{"formula": "hexagonal W2MoSe6", "sg": "P-6m2", "case": "As substitutional on W, growth conditions giving the lowest defect formation energy", "xc": "ML-r2SCAN+rVV10 with HSE06 band edges", "remark": "further charges may be stable", "formation energy (E_F = E_g/2) [eV]": 2.73}
{"formula": "monoclinic Ba3Ir4O", "sg": "P21/c", "xc": "ML-r2SCAN+rVV10", "predicted energy band gap [eV]": 0.00}
{"formula": "Ca3Pb2O7", "sg": "Cmc21", "case": "(010) surface", "xc": "ML-RPBE", "energy of nitrogen adsorption with the revised Perdew–Burke–Ernzerhof (RPBE) functional [eV]": 2.09}
{"formula": "orthorhombic KMgPO4", "sg": "Pna21", "case": "temperature: 300", "xc": "ML-r2SCAN", "direction-averaged phonon thermal conductivity of the isotopically pure crystal at 300 K from the Boltzmann transport equation with r2SCAN [W m-1 K-1]": 0.91}
{"formula": "a-Sc2Si2O7/GaN interface", "xc": "ML-r2SCAN with hybrid band edges", "remark": "a learned potential made the glass; this method failed a lab check", "conduction-band offset ΔE_c (Sc2Si2O7 minus GaN) [eV]": 2.98}
{"formula": "monoclinic Y4AsBi2Se", "sg": "P2/m", "xc": "ML-r2SCAN", "bulk modulus B_0 [GPa]": 69}
{"formula": "triclinic Hg4H8N2O2S", "sg": "P-1", "xc": "ML-r2SCAN+rVV10", "electron effective mass m* [m_0]": 0.39}
{"formula": "triclinic C16H8Cl2Cu2N4O2", "sg": "P-1", "xc": "ML-r2SCAN+rVV10", "electron effective mass m* [m_0]": 5.0}